Estimated by a model fitted to DFT

HfO2 [Pca21], B occupying one Hf site adjacent to Ta substituting for Hf / estimated HSE06 / energy released by the reaction B_Hf(-2) + Ta_Hf(-1) → B_Hf–Ta_Hf(-3) 0.33 eV
alpha-Al2O3 [R-3c], nearest-neighbor pair of interstitial H and a Be_Al substitution / estimated HSE06 / binding energy (positive if they attract) (Be_Al(-1) + H_i(-1) → Be_Al–H_i(-2)) -0.3 eV
wurtzite AlN, one Be atom in an interstitial position next to the Zr-on-Al substitution / ML-HSE06 / binding energy at E_F = the conduction band's bottom 1.16 eV